RbFeBP₃O₁₁ (Pnma, orthorhombic) by ML-r2SCAN+U => mean electron effective mass 29 m_e